According to ML-r2SCAN, Bi2ZnSrSe2O8 (space group P1) has a shear modulus μ of 21.0 GPa.

At the ML-r2SCAN+rVV10 level, Sn3Sc5Se (space group P63/mcm) shows a shear modulus μ of 58 GPa.

According to ML-r2SCAN, MnMgSe2 (space group P-4m2) has a shear modulus μ of 16.6 GPa.

According to ML-r2SCAN+rVV10, C24H28B2CaN16O2 (space group P-1) has a shear modulus μ of 5.7 GPa.

At the ML-r2SCAN level, HoTa4Sn4Bi3O24 (space group P2/m) shows a shear modulus μ of 89 GPa.

At the ML-r2SCAN level, CuMnVNi3Ge3 (space group Cm) shows a shear modulus μ of 64 GPa.

At the ML-r2SCAN+D4 level, YPt2GeSe8 (space group P2/m) shows a shear modulus μ of 22.8 GPa.

At the ML-r2SCAN level, CdMgSi (space group F-43m) shows a shear modulus μ of 35.4 GPa.

According to ML-r2SCAN+rVV10, BaCr4S7 (space group P21/c) has a shear modulus μ of 36.0 GPa.

At the ML-r2SCAN level, MoNa6N4 (space group P63mc) shows a shear modulus μ of 30.6 GPa.

According to ML-r2SCAN, Bi4Ir2CaSr (space group Amm2) has a shear modulus μ of 20.3 GPa.

At the ML-r2SCAN+U level, Np3BaTl2O12 (space group C2/m) shows a shear modulus μ of 27.0 GPa.

According to ML-r2SCAN, SnTl8Ba8Ge7H8 (space group P-1) has a shear modulus μ of 16.3 GPa.

According to ML-r2SCAN, Fe11ScCu8Rb4O24 (space group P2/m) has a shear modulus μ of 40.4 GPa.

At the ML-r2SCAN+D4 level, LiGa3GeAsSb (space group R3m) shows a shear modulus μ of 38.5 GPa.

At the ML-r2SCAN+rVV10 level, Cd2SrAs2 (space group P-3m1) shows a shear modulus μ of 33.1 GPa.

According to ML-r2SCAN, La3Mg10AlGe2Pt5 (space group I4mm) has a shear modulus μ of 33.8 GPa.

According to ML-r2SCAN, Pd15Bi2HgZn2 (space group P4/mmm) has a shear modulus μ of 42.1 GPa.

According to ML-r2SCAN, Mo15ErC8 (space group Cm) has a shear modulus μ of 139 GPa.

According to ML-PBEsol, W4Cu3AcO12 (space group Im-3) has a shear modulus μ of 90 GPa.

According to ML-r2SCAN, Cr3NbTa2C6 (space group P4mm) has a shear modulus μ of 189 GPa.

At the ML-r2SCAN level, Sn2PdRhBa (space group I-4m2) shows a shear modulus μ of 20.2 GPa.

At the ML-r2SCAN+rVV10 level, C4H8NaNO2S (space group P212121) shows a shear modulus μ of 8.3 GPa.

At the ML-PBEsol level, In8Ti3Hf3Ge4 (space group P-6) shows a shear modulus μ of 50 GPa.

According to ML-r2SCAN+rVV10, Al3Zn2As3S2 (space group Cc) has a shear modulus μ of 39.5 GPa.

At the ML-r2SCAN level, VReB8W2 (space group Pmm2) shows a shear modulus μ of 249 GPa.

According to ML-r2SCAN, TaGdON2 (space group Pmn21) has a shear modulus μ of 112 GPa.

At the ML-r2SCAN level, Sr11CaAl21Si17 (space group P31m) shows a shear modulus μ of 43.0 GPa.

At the ML-r2SCAN level, Hf4AuZn3 (space group C2/m) shows a shear modulus μ of 49.0 GPa.

At the ML-r2SCAN+rVV10 level, Bi2La3Se (space group P-3m1) shows a shear modulus μ of 33.3 GPa.

According to ML-r2SCAN, copper(II) tetracyanidoborate (CuB2C8N8) (space group C2/m) has a shear modulus μ of 7.4 GPa.

According to ML-r2SCAN, Zr12TiMg13 (space group P63/mmc) has a shear modulus μ of 36.3 GPa.